Estimates for ideal, clean interfaces

At the ML-r²SCAN+rVV10 level, I41md TaP(103) on Pm-3m HfRu(110) shows a work of separation of 3.74 J/m².
According to ML-r²SCAN+rVV10, KCl(110)/ZnSnF6(01-12) has a work of separation of 0.5 J/m².